Estimates for ideal, clean interfaces

* tetragonal Ti4O5(001)/tetragonal NbAs(001): ML-r2SCAN+rVV10 ideal work of separation 3.1 J/m2
* hexagonal TaB2(10-11)/cubic BaF2(110): ML-r2SCAN+rVV10 (remark: this method failed a lab check: work of separation) ideal work of separation 0.9 J/m2
* hexagonal Mg(10-11)/cubic CoSi2(111): ML-r2SCAN+rVV10 ideal work of separation 2.1 J/m2
* orthorhombic Nb5B6(010)/tetragonal Pd4S(001): ML-r2SCAN+rVV10 ideal work of separation 5 J/m2